Rough figures, taken from calculations and perturbed at random.

Method: approximate r²SCAN; property: unrelaxed work of separation; structure: Ti3Ir on an amorphous Al2O3 substrate (remark: a learned potential made the glass); value: 3.47 J m-2.
The short answer is that the approximate r²SCAN unrelaxed work of separation for W3Mg on an amorphous Al2O3 substrate (remark: a learned potential made the glass) is 1.73 J m-2.
The unrelaxed work of separation W_sep obtained with approximate r2SCAN+rVV10 for monolayer BiOBr contacted by NbN (100) is about 0.68 J m-2.
With approximate r2SCAN+rVV10, the unrelaxed work of separation W_sep for monolayer Sb2Te3 on Bi(0001) is 0.83 J m-2.
Modelling monolayer WS2 contacted by Mo (100) with approximate r2SCAN+rVV10, one finds that the unrelaxed work of separation W_sep is about 1.77 J m-2.
In the case of CoZn on an amorphous ZrO2 substrate (remark: a learned potential made the glass), the unrelaxed work of separation from approximate r²SCAN is 1.3 J m-2.
Approximate r²SCAN puts the unrelaxed work of separation for W3N on amorphous HfO2 (remark: a learned potential made the glass) at about 2.65 J m-2.
[approximate r2SCAN+rVV10] The unrelaxed work of separation W_sep for monolayer MoSSe (Se side down) contacted by Y (0001) is 2.1 J m-2.
Next is monolayer GaTe contacted by NiTe2, where approximate r2SCAN+rVV10 puts the unrelaxed work of separation W_sep at about 0.1 J m-2.
Within the approximate r²SCAN approximation, the unrelaxed work of separation for crystalline Ni on an amorphous HfO2 substrate, interfacial oxygen 2 nm⁻² (remark: a learned potential made the glass) takes the value about 1.73 J m-2.
In the approximate r²SCAN description of largely disordered Ni3Ti on an amorphous HfO2 substrate, interfacial oxygen 7 nm⁻² (remark: a learned potential made the glass), the unrelaxed work of separation is about 3.1 J m-2.
Turning to monolayer HfS2 contacted by Co (10-10), the approximate r2SCAN+rVV10 unrelaxed work of separation W_sep amounts to 1.4 J m-2.
Checked the approximate r²SCAN unrelaxed work of separation for crystalline Cd on amorphous Al2O3 (remark: a learned potential made the glass) and got about 0.0 J m-2.
At the approximate r²SCAN level, the unrelaxed work of separation for crystalline Zr3TaC4 on amorphous ZrO2 with 7 O/nm² between them (remark: a learned potential made the glass) is 2.28 J m-2.
At the approximate r²SCAN level, the unrelaxed work of separation for crystalline Ru3Al on an amorphous ZrO2 substrate, interfacial oxygen 4.5 nm⁻² (remark: a learned potential made the glass) is 2.01 J m-2.
For crystalline Ti3Mo on an amorphous Al2O3 substrate, interfacial oxygen 2 nm⁻² (remark: a learned potential made the glass), the unrelaxed work of separation expected from approximate r²SCAN is 3.31 J m-2.
In the case of Ag3Y on an amorphous ZrO2 substrate (remark: a learned potential made the glass), the unrelaxed work of separation from approximate r²SCAN is 2.4 J m-2.
We report the approximate r2SCAN+rVV10 unrelaxed work of separation W_sep for monolayer PtSe2 contacted by TaN (100) (remark: the sheet didn't stay whole) as about 1.89 J m-2.
